compound	symmetry	method	elastic constant (C11) [GPa]
hexagonal Th2PdAuBi2	P-6m2, hexagonal	ML-r2SCAN+rVV10	161
tetragonal Mg2Rh9Ir	I4/mmm, tetragonal	ML-r²SCAN	341
orthorhombic Sr4Ag3Cd	Pmm2, orthorhombic	ML-r²SCAN	41
tetragonal Ni5Ir	P4/mmm, tetragonal	ML-r²SCAN	401
rhombohedral As7CI12	R3, rhombohedral	ML-r2SCAN+rVV10	21
monoclinic Ga3Te2Se	P21, monoclinic	ML-r2SCAN+rVV10	66
monoclinic La4As3Se	C2/m, monoclinic	ML-r²SCAN	129
BaAu2SiGa	I-4m2	ML-r²SCAN	118